compound  functional  remark  interface separation energy [J/m²]
KAuO2(010) (Pmmm) with an Ar(100) (Fm-3m) overlayer  ML-r2SCAN+rVV10  this method failed a lab check  0.12